Formula; Symmetry; Case; Functional; Remark; Result
film of PbF4(001) on SnO2(110), coincidence cell 3; -; -; ML-r2SCAN+rVV10 with HSE06 band edges; -; hole barrier from PbF4 into SnO2 -1.8 eV
amorphous As33S22Se45; -; -; ML-r2SCAN+D3; a learned potential made the glass; per-atom formation energy 0.0 eV/atom
rhombohedral Au3K2S2I; R-3m; -; ML-r²SCAN; -; G-modulus 6 GPa
hexagonal TiNi2O4; P622; Ni vacancy hopping, ion charge: 2, path: the easiest; ML-r2SCAN+U on a learned potential's paths; -; migration barrier Em 1.0 eV
film of Ca4As2O(101) on KLuS2(0001), coincidence cell 2; -; -; ML-r2SCAN+rVV10 with HSE06 band edges; -; hole barrier from Ca4As2O into KLuS2 1.9 eV
Ir in Au at 600 K; -; -; ML-r²SCAN; -; free energy of grain boundary segregation -0.1 eV
orthorhombic Cu2Rb3Cl5; Pnma; -; ML-HSE; -; estimated band gap 4.0 eV
orthorhombic Al2Ca3P4; Pnnm; (0 1 0)-oriented surface; ML-r²SCAN; -; specific surface energy 0.9 J m⁻²